Estimates for ideal, clean interfaces

ML-predicted r2SCAN+rVV10 gives hexagonal Zr5Si3(10-10) on double perovskite Ca3WO6(10-1) (remark: this method failed a lab check: work of separation) an ideal work of separation of 2.4 J m⁻².
ML-predicted r2SCAN+rVV10 predicts that L12 NbRh3(100) on tetragonal V3B2(110) has an ideal work of separation of 5.46 J m⁻².
ML-predicted r2SCAN+rVV10 gives β-Co(100) on cubic RuTe2(100) (remark: this method failed a lab check: work of separation) an ideal work of separation of 1.73 J m⁻².
ML-predicted r2SCAN+rVV10 predicts that hexagonal TaS2(0001) on hexagonal NbAu2(10-11) has an ideal work of separation of 1.47 J m⁻².
ML-predicted r2SCAN+rVV10 predicts that I41/a SrZnF4(001) on P4/nmm CaHI(001) has an ideal work of separation of 0.41 J m⁻².
ML-predicted r2SCAN+rVV10 predicts that body-centered cubic Na(110) on orthorhombic YAlO3(001) (remark: this method failed a lab check: work of separation) has an ideal work of separation of 0.61 J m⁻².
ML-predicted r2SCAN+rVV10 predicts that cubic NiAl(110) on cubic YB6(111) has an ideal work of separation of 2.09 J m⁻².
ML-predicted r2SCAN+rVV10 predicts that a Ba(110) coating on rock salt-type MgO(110) (remark: this method failed a lab check: a work of adhesion's change between two substrates) has an ideal work of separation of 1.43 J m⁻².